Predictions of a model fitted to DFT for known or invented materials

Task: estimate the ML-r2SCAN+rVV10 result for magnesium fluoride (100) with a vanadium(110) overlayer (remark: this method failed a lab check).
Answer: W_sep 0.80 J m-2

Task: estimate the ML-r2SCAN+rVV10 result for lanthanum oxybromide (001) with a titanium nitride (001) overlayer (remark: this method failed a lab check).
Answer: W_sep 0.32 J m-2

Q: What does ML-r2SCAN+rVV10 give for PdCoO₂(011̄2) with a titanium nitride (001) overlayer (remark: this method failed a lab check)?
A: The W_sep is 2.10 J m-2.

Task: estimate the ML-r2SCAN+rVV10 result for W(110) on TiSi2(010) (C49 structure) (remark: this method failed a lab check).
Answer: W_sep 4.47 J m-2